Neural-network predictions:

ML-r²SCAN with hybrid band edges predicts that amorphous N0.6Mg0.4O1.9 on top of 4H-SiC (remark: a learned potential made the glass; this method failed a lab check) has a conduction-band offset ΔEc (N0.6Mg0.4O1.9 relative to 4H-SiC) of 1.51 eV.

ML-r²SCAN predicts that K3(Au12H12)I (space group R-3m, rhombohedral) (calculated at 300 K) has a lattice thermal conductivity κ_pure of isotopically pure material of 0.54 W/(m K).